Surrogate-model predictions

{"formula": "monoclinic HfO2", "case": "Ag at a Hf site paired with Be in place of one Hf atom", "xc": "estimated HSE06", "pair binding energy for a Fermi level at mid-gap [eV]": -0.68}
{"formula": "4H-SiC", "sg": "P63mc", "case": "As on C's site next to B on C's site", "xc": "ML-HSE06", "binding energy (Fermi level at the valence band's top) [eV]": 0.27}